Crystal	Symmetry	Case	Method	Result
tetragonal CoO4Sb2	P4_2/mbc, No. 135	-	ML-r2SCAN shifted to the HSE06 gap	photon energy hν at the 10 per micron onset of direct absorption 3.99 eV
tetragonal La-Mg-Tl-In compound LaMg10TlIn	P4/nmm, No. 129	-	ML-r2SCAN meta-GGA	absorptance averaged over the solar spectrum in the opaque limit 25.3 %
trigonal Al5IO12Sr	P-31c, No. 163	-	ML-HSE06 hybrid DFT	estimated E_g^SOC 4.86 eV
triclinic ferrous bromide	P-1, No. 2	T = 300 K	ML-r2SCAN+U+rVV10	κ_ph ∥ c 0.80 W/m·K
Ca2Mg15Ga2	R-3m	-	ML-r2SCAN meta-GGA	lowest plasmon frequency 11.0 eV
monoclinic La-Pd-Cu compound LaPd2Cu3	C2/m, No. 12	-	ML-r2SCAN meta-GGA	estimated E_g^SOC 0.00 eV
RbLiI2	P4/nmm	-	ML-r2SCAN shifted to the HSE06 gap+SOC	Abbe no. 25.5
orthorhombic ordered Ba0.5Sr0.5Mg0.5Zn0.5Te2	Pnma, No. 62	T = 300 K	ML-r2SCAN meta-GGA	median v_g (heat carriers) 1.42 km/s